ML estimates.

formula & symmetry & case & theory & remark & result \\
\hline
amorphous Ag–Ge–Te–Se (20 at.% Ag, 46 at.% Ge, 28 at.% Te and 6 at.% Se) & - & - & ML-r²SCAN+rVV10 & a learned potential made the glass & E$_{form}$ 0.09 eV/atom \\
ErAl & No. 75 & neutral Er vacancy, Er-rich & ML-r²SCAN & - & E$_{f}$ 2.35 eV \\
Cd$_{2}$InTePSe & No. 6 & - & ML-r²SCAN and r²SCAN+rVV10 & - & ε$_{s}$ 11.3 \\
SrGaAs$_{4}$Ru$_{4}$ & No. 123 & neutral Sr vacancy, Sr-rich & ML-r²SCAN & - & E$_{f}$ 3.25 eV \\
K2Na4Cd3I6Cl6 & R-3 & - & ML-r²SCAN+rVV10 & - & electron effective mass 0.44 m_e \\
Ba$_{3}$ScTa$_{3}$Ti$_{6}$O$_{18}$(010) surface & No. 4 & from the bulk band edges & ML-HSE & - & VBM depth below vacuum 3.36 eV \\
Zn$_{2}$TiMoN$_{4}$(0001) surface & No. 194 & - & ML-r²SCAN & - & VBM depth below vacuum 4.34 eV \\
ordered Sc$_{0.25}$Al$_{0.75}$N & No. 8 & antisite N on the Al sublattice & ML-HSE & further charges may be stable & charge-state transition level (0/−1) referenced to the VBM 2.75 eV \\